Estimates for ideal, clean interfaces

Q: What does ML-r2SCAN+rVV10 give for the tetragonal KAgO (110)/monoclinic LuTaO4 (010) interface?
A: The work of separation is 0.5 J/m².

Task: estimate the ML-r2SCAN+rVV10 result for I4/mcm V5Si3(100) on P63/mmc Be(0001).
Answer: work of separation 3.7 J/m²

Q: What does ML-r2SCAN+rVV10 give for the tetragonal PrOCl (001)/tetragonal La2O2Te (101) interface?
A: The work of separation is 0.3 J/m².

Task: estimate the ML-r2SCAN+rVV10 result for the fcc Al (100)/tetragonal AlInAs2 (001) [zincblende (100)] interface (remark: this method failed a lab check: work of separation).
Answer: work of separation 1.2 J/m²

Task: estimate the ML-r2SCAN+rVV10 result for the rhombohedral HgIn (11-20)/rutile RuO2 (110) interface.
Answer: work of separation 1.6 J/m²

Q: What does ML-r2SCAN+rVV10 give for the hexagonal NbAu2 (10-11)/tetragonal W5Si3 (101) interface?
A: The work of separation is 3.4 J/m².

Q: What does ML-r2SCAN+rVV10 give for Pm-3m PrHg(111) on P63/mcm Ta5N6(0001)?
A: The work of separation is 3.2 J/m².

Q: What does ML-r2SCAN+rVV10 give for the tetragonal TiAl (110)/orthorhombic K2PtS2 (001) interface (remark: this method failed a lab check: work of separation)?
A: The work of separation is 0.3 J/m².

Q: What does ML-r2SCAN+rVV10 give for the monoclinic Ba2Bi2O5 (100)/rhombohedral BaTiF6 (11-20) interface?
A: The work of separation is 0.3 J/m².

Q: What does ML-r2SCAN+rVV10 give for the orthorhombic ZrSi (010)/hexagonal ZrNi3 (10-11) interface?
A: The work of separation is 4.7 J/m².

Q: What does ML-r2SCAN+rVV10 give for Nb (110)/RuSi (110) (caesium chloride type) (remark: this method has passed no lab check, and failed one on pairs that react)?
A: The work of separation is 4.2 J/m².

Task: estimate the ML-r2SCAN+rVV10 result for the monoclinic As2Te3 (201)/tetragonal SrO2 (001) interface.
Answer: work of separation 0.2 J/m²